Values estimated by a neural network for materials that may not exist (not calculations).

SrP2CN2 (space group No. 194) by ML-DFT (r2SCAN) → estimated band gap 1.81 eV
Sm3AgN (space group No. 74) by ML-r2SCAN+rVV10 → bulk modulus 85 GPa
Cr3B4 on a GaAs(001) substrate by ML-DFT (r2SCAN) → interface energy 1.95 J/m²
TaFeTe (space group No. 14) by ML-DFT (r2SCAN) → formation energy -0.06 eV per atom